According to ML-r²SCAN+rVV10 with HSE06 band edges, antisite barium on the silver sublattice in AgBa2AlTe4 (I-42m, no. 121) (remark: further charges may be stable) has a trap level E_t − E_v (+/0) of 1.85 eV.